Calculated results with some random noise added

monoclinic hafnium oxide (P2_1/c), (Mg_Hf–W_Hf) defect complex by approximate DFT-HSE06 (remark: the host may rearrange around Mg_Hf–W_Hf(+2)) => transition level above valence band (+2/0) 0.73 eV